Estimates for ideal, clean interfaces

| Crystal | Functional | Remark | Result |
|---|---|---|---|
| Pnnm Zr2Se(010) on R-3m Sb2Te3(0001) | estimated r2SCAN+rVV10 | this method failed a lab check: work of separation | ideal work of separation (W_sep) 1.86 J/m2 |
| rhombohedral Ni3Se2(10-11)/antiferroelectric PbZrO3(001) interface | estimated r2SCAN+rVV10 | this method failed a lab check: work of separation | ideal work of separation (W_sep) 0.9 J/m2 |
| I4/mmm Y2BiO2(001) on P21/c NdS2(010) | estimated r2SCAN+rVV10 | this method failed a lab check: work of separation | ideal work of separation (W_sep) 2.36 J/m2 |
| tetragonal CuBSe2(101)/tetragonal SnO(001) interface | estimated r2SCAN+rVV10 | - | ideal work of separation (W_sep) 0.61 J/m2 |
| NiAs-type RhTe(10-11)/rhombohedral NdAlO3(10-14) interface | estimated r2SCAN+rVV10 | this method failed a lab check: work of separation | ideal work of separation (W_sep) 0.85 J/m2 |
| tetragonal Nb3Si(100)/spinel MgSc2S4(100) interface | estimated r2SCAN+rVV10 | this method failed a lab check: work of separation | ideal work of separation (W_sep) 1.96 J/m2 |
| cubic Cu3Au(100)/monoclinic ZrSe3(001) interface | estimated r2SCAN+rVV10 | this method failed a lab check: work of separation | ideal work of separation (W_sep) 1.47 J/m2 |
| orthorhombic RuAs2(001)/cubic GaP(110) interface | estimated r2SCAN+rVV10 | - | ideal work of separation (W_sep) 1.73 J/m2 |
| D03 LaMg3(111)/body-centered cubic Ta(110) interface | estimated r2SCAN+rVV10 | - | ideal work of separation (W_sep) 2.63 J/m2 |
| monoclinic Sr2Ru3O10(100)/trigonal CaMg2N2(10-11) interface | estimated r2SCAN+rVV10 | this method failed a lab check: work of separation | ideal work of separation (W_sep) 1.3 J/m2 |
| monoclinic MoTe2(001)/tetragonal Ta2B(211) interface | estimated r2SCAN+rVV10 | - | ideal work of separation (W_sep) 1.55 J/m2 |
| Pm-3m LaSn3(100) on P-62m Pd2Si(10-10) | estimated r2SCAN+rVV10 | - | ideal work of separation (W_sep) 2.56 J/m2 |
| tetragonal Co2B(110)/rhombohedral RbTbSe2(11-20) interface | estimated r2SCAN+rVV10 | this method failed a lab check: work of separation | ideal work of separation (W_sep) 1.62 J/m2 |
| Pm-3m LiTl(110) on Pna21 CdP2(010) | estimated r2SCAN+rVV10 | this method failed a lab check: work of separation | ideal work of separation (W_sep) 0.99 J/m2 |
| cubic ZrC(100)/trigonal La2O3(0001) interface | estimated r2SCAN+rVV10 | this method failed a lab check: work of separation | ideal work of separation (W_sep) 1.38 J/m2 |
| hexagonal Ru(0001)/orthorhombic Ag2BaSnS4(100) interface | estimated r2SCAN+rVV10 | this method failed a lab check: work of separation | ideal work of separation (W_sep) 2.3 J/m2 |
| La(001) on LaOBr(001) (matlockite structure) | estimated r2SCAN+rVV10 | this method failed a lab check: a work of adhesion's change between two substrates | separation work 0.62 J/m2 |
| Fm-3m InTe(111) on P-6m2 MoP(10-11) | estimated r2SCAN+rVV10 | - | ideal work of separation (W_sep) 1.9 J/m2 |
| cubic ZrB12(100)/monoclinic TaSb2(20-1) interface | estimated r2SCAN+rVV10 | - | ideal work of separation (W_sep) 1.79 J/m2 |
| M′-fergusonite-type YTaO4(010)–Ir(001) interface | estimated r2SCAN+rVV10 | this method failed a lab check: a work of adhesion's change between two substrates | separation work 1.15 J/m2 |
| P4/mmm MnGa(001) on P213 PtAl(100) | estimated r2SCAN+rVV10 | - | ideal work of separation (W_sep) 3.18 J/m2 |
| P63/mcm Zr5Al3C(0001) on P4/nmm LaOF(101) | estimated r2SCAN+rVV10 | this method failed a lab check: work of separation | ideal work of separation (W_sep) 1.45 J/m2 |
| monoclinic NdSe2(100)/pyrite-type PtAs2(100) interface | estimated r2SCAN+rVV10 | - | ideal work of separation (W_sep) 1.04 J/m2 |
| α-Ga(001)/TaN(11-20) (P-6m2) interface | estimated r2SCAN+rVV10 | - | ideal work of separation (W_sep) 2.69 J/m2 |
| Os(0001) on NaCl(110) (rock salt structure) | estimated r2SCAN+rVV10 | this method failed a lab check: a work of adhesion's change between two substrates | separation work 0.61 J/m2 |
| Ag(111) on TiC(001) (rock salt structure) | estimated r2SCAN+rVV10 | this method has passed no lab check, and failed one on pairs that react | separation work 1.64 J/m2 |
| litharge-type PbO(001)–NiAl(110) interface | estimated r2SCAN+rVV10 | this method failed a lab check: a work of adhesion's change between two substrates | separation work 0.56 J/m2 |
| Im-3m V(110) on I4/mmm Ba2PbO4(001) | estimated r2SCAN+rVV10 | this method failed a lab check: work of separation | ideal work of separation (W_sep) 3.22 J/m2 |
| cubic V3Sb(111)/CsCl-type YAg(111) interface | estimated r2SCAN+rVV10 | - | ideal work of separation (W_sep) 2.66 J/m2 |
| monoclinic NbAs2(001)/δ-TaNi3(010) interface | estimated r2SCAN+rVV10 | - | ideal work of separation (W_sep) 4.22 J/m2 |
| hexagonal Ti2AlC(0001)/tetragonal MnPd(110) interface | estimated r2SCAN+rVV10 | - | ideal work of separation (W_sep) 4 J/m2 |
| P63/mmc Mo2GaC(0001) on Im-3m K(100) | estimated r2SCAN+rVV10 | - | ideal work of separation (W_sep) 1.14 J/m2 |